Machine-learning estimates, not calculations

Formula, Space group, Case, Theory, Remark, Result
wurtzite GaN, P6_3mc, pair made of a gallium vacancy and a bromine dopant on a nitrogen site, estimated HSE06, shallow levels aren't counted, (1+/2+) thermodynamic transition level above the valence band edge 0.51 eV
wurtzite AlN, P6_3mc, pair made of chlorine in an interstitial position and a chlorine dopant on a nitrogen site, ML-estimated HSE06, shallow levels aren't counted, (1-/1+) thermodynamic transition level above the valence band edge 5.25 eV